Predictions of a model fitted to DFT for known or invented materials.

[ML-r2SCAN meta-GGA] Ba2B5O9Cl [Pnn2]: G-modulus = 40.3 GPa
[ML-HSE06 hybrid DFT] Ba3Ca4O7 [Immm], Co on Ca's site (remark: further charges may be stable): (0/+) CTL above the VBM = 1.34 eV
[ML-DD-RSH-CAM] AlVO4 [I-4], Mg on Al's site (remark: further charges may be stable): (-/0) CTL above the VBM = 3.13 eV
[ML-r2SCAN meta-GGA] BeAl2SiAs4 [I-42m]: directionally averaged lattice thermal conductivity κ_l at 300 K for a monoisotopic composition (Peierls–Boltzmann equation, r2SCAN) = 79 W m⁻¹ K⁻¹
[ML-r2SCAN meta-GGA] Au9AlCd2 [P4/mmm]: bulk modulus K = 136 GPa
[ML-r2SCAN+rVV10] AgMg4(AsO4)3 [I-42d], neutral v(As), As-rich: formation enthalpy = 8.40 eV
[ML-r2SCAN meta-GGA] Zr2Ta4Ni6Zn [R-3m]: predicted energy gap = 0.00 eV
[ML-HSE06+SOC] junction between In0.8125Al0.1875As0.5P0.5 and Cd0.8125Mg0.1875S0.8125Te0.1875 grown on In0.875Al0.125As(001) (remark: this method failed a lab check): electron barrier from In0.8125Al0.1875As0.5P0.5 into Cd0.8125Mg0.1875S0.8125Te0.1875 = 0.06 eV